Estimates from a network trained on simulations for real and hypothetical materials (not calculations).

Compound  Symmetry  Method  Remark  Result
Ba2LaSbO6  R-3  ML-r²SCAN  -  hole effective mass 3.08 m0
Ga6MgRb2Se19Zr  #1  ML-r²SCAN  without LO-TO splitting  highest optical phonon frequency at Γ 317 1/cm